Estimated by a model fitted to DFT

BeO in P63mc, Zr migration by the vacancy mechanism, wurtzite, on Be's site, paired with a vacancy of Be, charge 0
functional: ML-predicted HSE06
migration barrier: 2.41 eV

3C-SiC in F-43m, migration of the In_Si–v_Si pair, +1 charge state
functional: surrogate r²SCAN
migration barrier: 6.16 eV

corundum Al2O3 in R-3c, diffusion of interstitial Sb, neutral
functional: estimated HSE06
migration barrier: 1.78 eV

bixbyite Y2O3 in Ia-3, migration of the W_Y–v_Y pair, neutral
functional: estimated HSE06
migration barrier: 3.41 eV

ZnS in F-43m, Mo migration by the interstitial mechanism, zinc-blende, charge 0
functional: ML-HSE06
migration barrier: 1.12 eV

GaP, diffusion of interstitial S, +2 charge state
functional: ML-predicted r²SCAN
migration barrier: 1.4 eV

ZnSe, diffusion of interstitial Br, -1 charge state
functional: surrogate r²SCAN
migration barrier: 0.89 eV